Output of a DFT surrogate for possibly hypothetical materials (not calculations)

compound; functional; remark; conduction band offset Ec(second layer) − Ec(first layer) [eV]
InₓGa₁₋ₓSb (x = 0.9375)/In₀.₀₆₂₅Ga₀.₉₃₇₅As₀.₀₆₂₅Sb₀.₉₃₇₅ interface (substrate: CdS₀.₁₈₇₅Te₀.₈₁₂₅(110)); ML-HSE06 + SOC; this method failed a lab check; -0.2
GaAs/Al₀.₆₂₅Ga₀.₃₇₅As₀.₅Sb₀.₅ interface (substrate: GaAs(001)); ML-HSE06 + SOC; this method failed a lab check; 0.2
In0.6875Ga0.3125As/In0.5Al0.5As on Ge(110); ML-HSE06 + SOC; this method failed a lab check; 0.5
AlₓGa₁₋ₓAs (x = 0.875)/Al₀.₄₃₇₅Ga₀.₅₆₂₅As₀.₈₁₂₅P₀.₁₈₇₅ interface (substrate: GaSb(001)); ML-HSE06 + SOC; this method failed a lab check; -0.1